Calculated results with some random noise added

| formula | space group | case | theory | remark | result |
|---|---|---|---|---|---|
| wurtzite GaN | P63mc | pair made of B incorporated on the Ga sublattice and Ca incorporated on the Ga sublattice (B_Ga–Ca_Ga) | approximate HSE | - | pair binding energy (neutral pair from neutral constituents, positive if bound) 0.78 eV |
| zinc-blende InP | F-43m | pair made of O incorporated on the P sublattice and Si incorporated on the In sublattice (O_P–Si_In) | approximate HSE | - | pair binding energy (neutral pair from neutral constituents, positive if bound) 0.61 eV |
| diamond cubic Si | Fd-3m | Te on Si's site next to Zn on Si's site | approximate HSE | - | pair binding energy (Te_Si^{••} + Zn_Si′′ -> (Te_Si–Zn_Si)^{×}, positive if bound) 2.51 eV |
| diamond (C) | - | substitutional S atom (S_C) | approximate HSE | - | (2+/1+) thermodynamic transition level above the valence band edge 2.53 eV |
| bixbyite In2O3 | - | pair made of F incorporated on the O sublattice and N incorporated on the O sublattice (F_O–N_O) | approximate HSE | - | pair binding energy (neutral pair from neutral constituents, positive if bound) 1.02 eV |
| monoclinic ZrO2 | P21/c | pair made of La incorporated on the Zr sublattice and Sc incorporated on the Zr sublattice (La_Zr–Sc_Zr) | approximate HSE | - | pair binding energy (Fermi energy at mid-gap, positive if bound) -0.04 eV |
| Si2N2O | Cmc21 | vacancy of Si next to interstitial H | approximate HSE | v_Si–H_i(-3) may not be converged | (2-/3-) thermodynamic transition level above the valence band edge 3.56 eV |
| 4H-SiC | P63mc | B on Si's site next to Mg on Si's site | approximate HSE | B_Si–Mg_Si can rearrange into a lower defect | pair binding energy (Fermi energy at mid-gap, positive if bound) -0.36 eV |